Estimated by a model fitted to DFT

ML-r2SCAN+rVV10 gives an YAg (110) [Pm-3m]/MoTe2 (001) [P21/m] stack a work of separation W_sep of 1.45 J/m^2.
ML-r2SCAN+rVV10 predicts that Cmcm FeAl6(111) on I4/mmm WSi2(001) has a work of separation W_sep of 2.57 J/m^2.
ML-r2SCAN+rVV10 predicts that a Cr3Si (100) [Pm-3n]/Ni2In3 (0001) [P-3m1] stack has a work of separation W_sep of 2.82 J/m^2.
ML-r2SCAN+rVV10 predicts that P6/mmm TiB2(0001) on Cmcm ScGe(111) has a work of separation W_sep of 3.53 J/m^2.
ML-r2SCAN+rVV10 gives a MgB2 (10-10) [P6/mmm]/Pb3O4 (110) [Pbam] stack (remark: this method failed a lab check: work of separation) a work of separation W_sep of 2.58 J/m^2.
ML-r2SCAN+rVV10 gives a CoGa (110) [Pm-3m]/LaPb3 (110) [Pm-3m] stack a work of separation W_sep of 1.86 J/m^2.
ML-r2SCAN+rVV10 gives a Nb (110) [Im-3m]/Pt2Si (100) [I4/mmm] stack a work of separation W_sep of 4.18 J/m^2.
ML-r2SCAN+rVV10 predicts that a Sr2B2O5 (001) [P21/c]/BaCu2S2 (100) [Pnma] stack has a work of separation W_sep of 1.16 J/m^2.
ML-r2SCAN+rVV10 gives a HfB2 (0001) [P6/mmm]/GaAs (111)B [F-43m] stack (remark: this method failed a lab check: work of separation) a work of separation W_sep of 3.66 J/m^2.
ML-r2SCAN+rVV10 gives a KrF2 (112) [I4/mmm]/ZrO2 (100) [P42/nmc] stack a work of separation W_sep of 0.84 J/m^2.
ML-r2SCAN+rVV10 predicts that Im-3m Mo(100) on Fm-3m TbN(100) (remark: this method failed a lab check: work of separation) has a work of separation W_sep of 2.79 J/m^2.
ML-r2SCAN+rVV10 predicts that Pm-3m YZn(100) on Pm-3m LuPd(111) has a work of separation W_sep of 2.71 J/m^2.